Estimated by a model fitted to DFT

Q: What does ML-predicted HSE06 give for a single Cu interstitial directly beside H at an interstitial site in monoclinic HfO2?
A: The binding energy (positive if they attract) (Cu_i(+2) + H_i(+1) → Cu_i–H_i(+3)) is -0.32 eV.

Q: What does ML-predicted HSE06 give for a complex of an extra, interstitial fluorine atom and a lithium interstitial in wurtzite GaN (P63mc)?
A: The stabilization energy of the pair in F_i(-1) + Li_i(+1) → F_i–Li_i(0) is 0.91 eV.